Estimates, from a fitted model

# ML-estimated thermal conductivity [W/mK]; ML-estimated polycrystalline bulk modulus [GPa]; ML-estimated volume per atom [Å³]
Dy0.8Y2.2Pd4 is 17.0 101 20.3
LuAg2Te3 is 0.54 42.2 27.6
Sn3NiP4 is 15.4 79 20.2
In2Mg2Te5 is 1.52 28.4 32.1
Cd0.01Zn0.99Te is 9.4 49.9 28.2
Cs2AgBiBr5.64I0.36 is 0.312 22.9 36.7
Ag3Sb0.2Bi0.8Se4 is 0.270 44.8 24.4
BAs0.95P0.05 is 422 145 13.64